# Values estimated by a neural network (not first-principles results)

crystal  space group  functional  formation energy [eV/atom]
SrCaLa2Mg3Al2  C2/m  ML-DFT (r2SCAN)  -0.19